Estimates, from a fitted model

# ML-estimated band gap [electronvolts]; ML-estimated static dielectric constant; ML-estimated enthalpy of formation [eV per atom]
In0.2Ga0.8Sb, 0.54 16.2 -0.19
Al0.03Cd0.9Sb0.1Te0.97, 1.28 12.7 -0.45
KTaCl6, 3.53 7.2 -1.74
MnV2S4Se2, 0.64 16.1 -0.87
Y2SnTe4, 0.62 42.9 -1.18
NaNb3Se2O12, 3.52 29.4 -2.13
TbAl0.1In2.9O6, 3.47 12.8 -2.45
Br9Pr2Rb3, 4.65 8.3 -2.19
Eu1.88Sr0.12GeS4, 2.05 11.1 -1.65
ZrGe0.2Si0.8Te4, 0.69 20.8 -0.63
MgSe2, 2.50 10.7 -0.99
KCaCoF6, 3.31 6.0 -3.04
CaBa(PtO2)2, 1.45 14.5 -1.87
CuS1.45Se0.5, 1.11 11.8 -0.18
Ca4Au11O20F, 2.16 10.3 -1.04
Ho3Mg0.5SiS5.11Se1.89, 2.50 14.6 -1.82
Ce0.97Gd0.03O2, 3.23 23.6 -3.81
Ba4GeSb4, 0.62 17.2 -1.00
Rb2In0.72AgSb0.28Br6, 2.27 10.4 -1.29
AlAs0.89Sb0.11, 1.91 10.6 -0.55
tetragonal ZnSnP1.8Sb0.2 (I-42d), 1.40 13.2 -0.28
Li0.8B3Ir0.2, 1.89 14.0 -0.33
Ba2Si3C, 1.25 18.3 -0.36
LiCl0.94Br0.06, 8.72 11.8 -2.10